# Properties predicted by machine learning for possibly hypothetical materials

Formula & Symmetry & System & Theory & Result \\
\hline
rhombohedral ScNb$_3$C$_4$(01$\bar{1}$8) surface & R$\bar{3}$m & - & an ML model of the study of adsorption in HSE06+D4 (starting from r²SCAN's structures) & O adsorption energy (HSE06+D4) -0.01 eV \\
SmIr3Si2 & P6/mmm & (10-11) surface & an ML model of the study of adsorption in HSE06 (starting from r²SCAN's structures) & DFT-HSE06 adsorption energy of atomic fluorine -1.37 eV \\
orthorhombic Mn$_8$AuB$_8$(001) surface & Immm & - & an ML model of the study of adsorption in HSE06 (starting from r²SCAN+rVV10's structures) & DFT-HSE06 adsorption energy of atomic sulfur -1.55 eV \\
Sc3InN4 & R-3m & (10-17) surface & ML-RPBE & DFT (RPBE) adsorption energy for N* 1.04 eV \\
trigonal IrCu(0001) surface & P$\bar{3}$m1 & - & an ML model of the study of adsorption in HSE06 (starting from r²SCAN's structures) & DFT-HSE06 adsorption energy of atomic chlorine -0.93 eV \\
tetragonal Dy$_6$Cu$_2$NiPd$_2$Pt(110) surface & P4/mmm & - & an ML model of the study of adsorption in HSE06+D4 (starting from r²SCAN+rVV10's structures) & S adsorption energy (HSE06+D4) -3.06 eV \\
orthorhombic Zn$_8$Te$_3$Se$_{10}$S$_3$(010) surface & Pca2$_1$ & - & ML-RPBE & DFT (RPBE) adsorption energy for H* 0.32 eV \\
orthorhombic BeIrAg(210) surface & Pnma & - & an ML model of the study of adsorption in HSE06+D4 (starting from r²SCAN's structures) & energy of adsorption of CO from the D4-corrected HSE06 hybrid functional -2.44 eV \\
orthorhombic Sc$_3$AlN(130) surface & Cmcm & - & an ML model of the study of adsorption in HSE06 (starting from r²SCAN's structures) & DFT-HSE06 adsorption energy of atomic hydrogen -1.28 eV \\
ZrScAl & Imma & (121) surface & ML-r²SCAN & NH$_3$ adsorption energy (r2SCAN) -1.36 eV \\
hexagonal Mg$_4$Ag$_3$P$_2$Pd$_5$(10$\bar{1}$0) surface & P6$_3$mc & - & ML-RPBE & E$_{ads}$ of OH (RPBE) -0.89 eV \\
Y6Cu2SiSnO14 & P-1 & (110) surface & ML-RPBE & E$_{ads}$ of OH (RPBE) 0.02 eV \\
monoclinic Zr$_{12}$Si$_8$TeS$_3$(001) surface & P2$_1$/m & - & ML-RPBE & DFT (RPBE) adsorption energy for H* 0.26 eV \\
K2Na2CeO4 & C2/m & (201) surface & an ML model of the study of adsorption in HSE06 (starting from r²SCAN's structures) & OH adsorption energy (HSE06) 0.77 eV \\
W2Ge & I4/mcm & (001) surface & ML-RPBE & DFT (RPBE) adsorption energy for O* -1.31 eV \\
hexagonal LaCo$_3$B$_2$(21$\bar{3}$0) surface & P6/mmm & - & ML-r²SCAN & S adsorption energy (r2SCAN) -3.16 eV \\
rhombohedral La$_4$MgIn$_2$(0001) surface & R$\bar{3}$m & - & ML-RPBE & DFT (RPBE) adsorption energy for N* -1.77 eV \\
Zn3Ge3N4 & P-3m1 & (10-10) surface & an ML model of the study of adsorption in HSE06 (starting from r²SCAN+rVV10's structures) & DFT-HSE06 adsorption energy of atomic oxygen 0.76 eV \\
tetragonal KSrTa$_2$O$_6$(215) surface & P4/mmm & - & ML-RPBE & DFT (RPBE) adsorption energy for N* -0.39 eV \\
Ir2TeP & Pnma & (100) surface & ML-r²SCAN & H adsorption energy (r2SCAN) -0.45 eV \\
Ga3Al2P3S3 & Pmm2 & (010) surface & an ML model of the study of adsorption in HSE06 (starting from r²SCAN's structures) & DFT-HSE06 adsorption energy of atomic hydrogen 0.27 eV \\
orthorhombic HfTi$_7$Ru$_8$(001) surface & Imm2 & - & ML-RPBE & DFT (RPBE) adsorption energy for O* -1.73 eV \\
TmMgSn & I4/mmm & (112) surface & ML-RPBE & DFT (RPBE) adsorption energy for O* -2.03 eV \\
orthorhombic MoMg(101) surface & Pnma & - & an ML model of the study of adsorption in HSE06+D4 (starting from r²SCAN+rVV10's structures) & energy of adsorption of CO from the D4-corrected HSE06 hybrid functional -2.02 eV \\